These calculated values have been blurred a little, so none is exact

Formula & Case & Method & Remark & Energy released by the reaction La_Hf(+1) + Zr_Hf(0) → La_Hf–Zr_Hf(+1) [eV] \\
\hline
polar orthorhombic HfO2 & La at a Hf site paired with Zr replacing a Hf atom & approximate HSE06 & the host may rearrange around La_Hf–Zr_Hf(+1); the host may rearrange around La_Hf(+1) & 0.13 \\